Estimates from a network trained on simulations for materials that may not exist (not first-principles results).

When CaPbN (space group Immm) is calculated with ML-r2SCAN+rVV10, the modulus of rigidity (G) is 24.9 GPa.

When Na2YbRaAs2 (space group P-4m2) is calculated with ML-HSE, the predicted electronic band gap is 1.22 eV.

We ran ML-r²SCAN on Y2WC2 (space group P-43m) and found that its bare plasma frequency ωpl is 2.15 eV.

We ran ML-r²SCAN on H33C30N7O7 (space group Pc) and found that its E_f is -0.16 eV/atom.

When Ce2AmTl6Sn3Se12 (space group P1) is calculated with ML-r2SCAN+rVV10, the E_f is -0.96 eV/atom.

When Ni2B in contact with AlAs (110) is calculated with ML-r²SCAN, the interfacial energy per unit area (γ_int) is 1.28 J/m².

When In(101) on C-ended W2C(110) (ζ-Fe2N structure) is calculated with ML-r2SCAN+rVV10 (remark: this method failed a lab check), the W_sep is 1.75 J/m².

We ran ML-r²SCAN on La6ZnGa5 (space group Immm) and found that its modulus of rigidity (G) is 26.8 GPa.

When a chlorine atom occupying an oxygen lattice site (Cl_O) in K3(CO3)F (space group R-3c) (growth conditions giving the lowest defect formation energy) is calculated with ML-r2SCAN with HSE06 band edges (remark: further charges may be stable), the formation energy with the Fermi level at midgap is 2.96 eV.

We ran ML-r2SCAN+rVV10 on RuAl (110) deposited on Ti-ended Ti3AlC2 (0001) (312 MAX structure) (remark: this method failed a lab check) and found that its W_sep is 4.98 J/m².

When NaAgAl2F8 (space group P63mc) is calculated with ML-r²SCAN, the electronic part of the relative permittivity (εel) is 2.06.

We ran an ML model of a dielectric-dependent hybrid + SOC on the β-Al1.25In0.5Ga0.25O3/β-(InxGa1−x)2O3 (x = 0.125) heterojunction grown on β-Al0.75In0.25GaO3(001) (remark: this method failed a lab check) and found that its band offset CBM(β-In0.25Ga1.75O3) − CBM(β-Al1.25In0.5Ga0.25O3) is -0.58 eV.

We ran ML-HSE on Ta2SiO7 (space group P21) and found that its predicted electronic band gap is 4.81 eV.

We ran ML-r2SCAN, quasi-harmonic to first order on Cu2HgSnSe4 (space group I-42m) and found that its average linear CTE at 300 K (r2SCAN) is 9.6 ppm/°C.

When TiZnNi (space group Cmcm) is calculated with ML-r²SCAN, the E_f is -0.35 eV/atom.

We ran ML-r²SCAN on AuPt4In (space group F-43m) and found that its bare plasma frequency ωpl is 5.14 eV.

When the (122) surface plane of As6O11 (space group Pmm2) is calculated with ML-r²SCAN, the surface energy is 0.32 J/m².

We ran ML-r2SCAN with HSE06 band edges on Y2Au in contact with 4H-SiC (0001) (remark: this method failed a lab check) and found that its n-type SBH is 1.21 eV.

We ran ML-r2SCAN+rVV10 with HSE06 band edges on nitrogen on a lattice site (N_Te) in Te (space group P3121) (remark: further charges may be stable) and found that its acceptor level (0/-) above Ev is 0.01 eV.

When Sn–Zn–Ga–O glass (19.9 at.% Sn, 14.8 at.% Zn, 4.3 at.% Ga and 61 at.% O) is calculated with ML-r2SCAN+rVV10 (remark: a learned potential made the glass), the density is 6.21 g cm⁻³.

We ran ML-HSE on the (02-21) surface plane of CuGeO3 (space group R-3) (from the bulk band edges) and found that its IP is 8.18 eV.

When the hafnium interstitial (Hf_i) in ordered Hg0.75Mg0.25Te (space group Pmn21) is calculated with an ML model of the study of a defect (r2SCAN, against HSE06's band edges) (remark: further charges may be stable), the defect formation energy at mid-gap under the most favorable growth conditions is 1.69 eV.

We ran ML-r2SCAN+rVV10 with HSE06 band edges on Ni2Si (001) deposited on SrCO3 (001), lattice match 2 (remark: this method failed a lab check) and found that its n-type SBH is 2.31 eV.

When Li10N3I (space group P-6m2) is calculated with ML-r²SCAN, the electronic part of the relative permittivity (εel) is 4.60.

We ran ML-r2SCAN+rVV10 on Al–Ta–O glass (19.9 at.% Al, 14.4 at.% Ta and 65.8 at.% O) (remark: a learned potential made the glass) and found that its ΔEf is -3.11 eV/atom.

We ran ML-r2SCAN+rVV10 on GaTeSe glass (atomic ratio Ga:Te:Se = 37:53:10) (remark: a learned potential made the glass) and found that its ΔEf is -0.29 eV/atom.

When Hf–Zr–Si–O glass (21 at.% Hf, 6.7 at.% Zr, 5.7 at.% Si and 66.7 at.% O) is calculated with ML-r2SCAN with HSE06's shift (remark: a learned potential made the glass; this method failed a lab check), the predicted Tauc gap is 5.45 eV.

We ran ML-r²SCAN on Mg4Au2Sn (space group R-3m) and found that its bare plasma frequency ωpl is 5.69 eV.

When Al (111) deposited on TiO2-ended SrTiO3 (001) (cubic perovskite structure) is calculated with ML-r2SCAN+rVV10 (remark: this method failed a lab check), the W_sep is 1.32 J/m².

We ran ML-r²SCAN on Ca2Mg2SnSi (space group P-6m2) and found that its E_f is -0.48 eV/atom.

We ran ML-HSE06 + SOC on the Si1−xGex (x = 0.53125)/Ge heterojunction grown on Si(110) (remark: this method failed a lab check) and found that its band offset VBM(Si0.46875Ge0.53125) − VBM(Ge) is -0.52 eV.

When glassy FeMgB (atomic ratio Fe:Mg:B = 52:25:23) is calculated with ML-r²SCAN (remark: a learned potential made the glass), the ΔEf is 0.07 eV/atom.